{"formula": "La2O3", "sg": "Ia-3", "case": "O migration by the vacancy mechanism, charge: -2, path: the easiest", "xc": "ML-HSE06 on a learned potential's paths", "activation energy for migration [eV]": 0.73}
{"formula": "tetragonal CuSbS2", "sg": "I-42d, #122", "case": "interstitial copper (Cu_i) diffusion, ion charge: 1, path: the easiest", "xc": "ML-r²SCAN on a learned potential's paths", "activation energy for migration [eV]": 0.18}
{"formula": "cubic Ni3PtO8", "sg": "P4_332, #212", "case": "vacancy-mediated platinum self-diffusion, ion charge: 2, path: the easiest", "xc": "ML-r²SCAN+U on a learned potential's paths", "activation energy for migration [eV]": 2.62}
{"formula": "orthorhombic Rb2CaP2H4CO11", "sg": "Fdd2, #43", "case": "vacancy-mediated phosphorus self-diffusion, ion charge: 1, path: the easiest", "xc": "ML-HSE06 on a learned potential's paths", "activation energy for migration [eV]": 1.56}